Estimated by a model fitted to DFT

ML-estimated hybrid DFT (HSE06) gives a beryllium-for-tungsten substitution next to a molybdenum-for-tungsten substitution (Be_W–Mo_W) in 2H-tungsten(IV) selenide [P6₃/mmc, #194] (remark: shallow levels aren't counted) a (0/-) charge transition level above the VBM of 0.34 eV.

surrogate DFT (r2SCAN) gives V_Cd-mediated Sn_Cd diffusion in cadmium(II) telluride (CdTe) (charge state 0) a migration barrier of 1.5 eV.

surrogate hybrid DFT (HSE06) gives a bromine-for-oxygen substitution next to a calcium-for-tin substitution (Br_O–Ca_Sn) in cassiterite (tin(IV) oxide) a complex binding energy (energy released on pairing) for EF at the VBM of 2.31 eV.

estimated hybrid DFT (HSE06) predicts that Ca on Hf's site next to Cd on Hf's site in monoclinic HfO2 [P21/c] has a complex binding energy (energy released on pairing) for Ca_Hf× + Cd_Hf× -> (Ca_Hf–Cd_Hf)× of 0.89 eV.

estimated hybrid DFT (HSE06) predicts that a nitrogen substitutional next to a zinc substitutional (N_Ge–Zn_Ge) in germanium (Ge) has a complex binding energy (energy released on pairing) for N_Ge• + Zn_Ge′′ -> (N_Ge–Zn_Ge)′ of 1.41 eV.

ML-estimated DFT (r2SCAN) predicts that Inᵢ migration in tungsten(IV) sulfide (WS₂) [P6₃/mmc, #194] (bulk 2H, charge state +3) has a migration barrier of 1.37 eV.

ML-hybrid DFT (HSE06) gives a tin-for-boron substitution next to a boron monovacancy (Sn_B–V_B) in cubic boron monoarsenide [F-43m, #216] (remark: shallow levels aren't counted) a (+/0) charge transition level above the VBM of 0.25 eV.

surrogate hybrid DFT (HSE06) gives Iᵢ migration in yttrium(III) fluoride (YF₃) [Pnma, #62] (orthorhombic, charge state -1) a migration barrier of 0.85 eV.